crystal  symmetry  case  theory  remark  result
Pd<sub>2</sub>In<sub>3</sub>(10-10) surface  P-3m1  -  an ML model of the study of adsorption in HSE06 (starting from r2SCAN's structures)  -  adsorption energy of CO by HSE06 -0.63 eV
Sr<sub>3</sub>PtGa<sub>2</sub>  Pnma  -  ML-r²SCAN  -  energy of formation -0.62 eV per atom
Pnnm RuSb2(110) on Pnma La2TiO5(100), fit 2  -  -  ML-r2SCAN+rVV10  this method failed a lab check  work of separation 0.80 J/m²
37.6Al<sub>2</sub>O<sub>3</sub>·33.3Ta<sub>2</sub>O<sub>5</sub>·29.1TeO<sub>2</sub> glass  -  -  ML-HSE06  a learned potential made the glass  estimated gap with tail states 4.45 eV
BL KF(H<sub>2</sub>O)<sub>2</sub>  -  -  ML-r2SCAN+rVV10  this method failed a lab check  work of separation 0.563 J/m²
tin selenide  Pnma  H dopant on a Se site  ML-HSE06  further charges may be stable  transition level above valence band (+1/0) 0.76 eV
BaPd<sub>6</sub>Ge<sub>4</sub>(10-10) surface  P-6m2  -  ML-RPBE  -  work function 3.18 eV
Ba<sub>2</sub>Ni<sub>2</sub>GeAs(010) surface  Cmc2<sub>1</sub>  -  ML-RPBE  -  adsorption energy of H by RPBE -0.15 eV
amorphous S13Ta14Te73  -  -  ML-r2SCAN with HSE06's shift  a learned potential made the glass; this method failed a lab check  estimated Tauc gap 0.78 eV
AgV<sub>3</sub>S<sub>6</sub>(2-1-12) surface  P-31m  -  ML-r²SCAN  -  work function 5.51 eV
LaSi<sub>2</sub>/AlN (000-1) contact  -  -  ML-r²SCAN  -  interface energy 1.42 J/m²
SrHfO<sub>3</sub>/Sr<sub>0.5</sub>Pb<sub>0.5</sub>Hf<sub>0.75</sub>Ge<sub>0.25</sub>O<sub>3</sub> heterostructure grown on BaHf<sub>0.75</sub>Ti<sub>0.25</sub>O<sub>3</sub>(001)  -  -  an ML model of a dielectric-dependent hybrid with spin–orbit coupling  this method failed a lab check  electron barrier from the first layer into the second -0.84 eV
Mn5Co4Ge  Cmmm  (131) surface  ML-r²SCAN  -  work function 4.42 eV
81.7SiO<sub>2</sub>·10.1Al<sub>2</sub>O<sub>3</sub>·8.3B<sub>2</sub>O<sub>3</sub> glass  -  -  ML-r²SCAN  a learned potential made the glass  static dielectric constant 4.11
Cu(Ti) alloy at 800 K  -  -  ML-r²SCAN  -  free energy of segregation to grain boundaries -0.42 eV
Si<sub>0.57</sub>Al<sub>0.29</sub>Ca<sub>0.14</sub>O<sub>0.753</sub>N<sub>0.641</sub> glass  -  -  ML-r2SCAN+rVV10  a learned potential made the glass  Young's modulus 147 GPa